Surrogate-model predictions

{"compound": "α-Al2O3", "system": "substitutional Cl on the O site and Sn substituting for Al on neighbouring sites", "method": "ML-HSE06", "remark": "shallow levels aren't counted", "location of ε(+2/0) above the valence band edge [eV]": 5.12}
{"compound": "4H-SiC", "system": "1NN complex of the Cl_Si substitutional defect with a single Cl interstitial", "method": "surrogate HSE06", "remark": "shallow levels aren't counted", "(0/-1) level measured from the valence band maximum [eV]": 2.59}
{"compound": "alpha-quartz SiO2", "system": "first-neighbour pair formed by substitutional Be on the Si site and interstitial Li", "method": "ML-HSE06", "binding energy for E_F pinned at the conduction band's bottom [eV]": 1.08}
{"compound": "wurtzite AlN", "space_group": "P63mc", "system": "1NN complex of In substituting for Al with Se occupying one N site", "method": "surrogate HSE06", "remark": "shallow levels aren't counted", "ε(+3/+1) referenced to the valence band edge [eV]": 0.17}
{"compound": "crystalline InGaZnO4, with Ga and Zn ordered in rows", "system": "single Co interstitial with the W_In substitutional defect as its nearest neighbour", "method": "ML-HSE06", "remark": "shallow levels aren't counted", "depth of the +4/+3 level below the CBM [eV]": 1.34}
{"compound": "quartz-type GeO2", "system": "C at a site normally held by O immediately neighbouring substitutional Hf on the Ge site", "method": "surrogate HSE06", "remark": "shallow levels aren't counted", "ε(+4/+3) above the valence band maximum [eV]": 0.83}
{"compound": "wurtzite GaN", "space_group": "P63mc", "system": "first-neighbour pair formed by an interstitial Na atom and interstitial N", "method": "ML-HSE06", "energy lowering upon pairing, N_i(-1) + Na_i(+1) → N_i–Na_i(0) [eV]": 1.22}
{"compound": "bulk 2H-MoS2", "system": "P occupying one S site directly beside the Mn_i defect", "method": "estimated HSE06", "binding energy (positive if they attract) (P_S(-1) + Mn_i(+2) → P_S–Mn_i(+1)) [eV]": 1.17}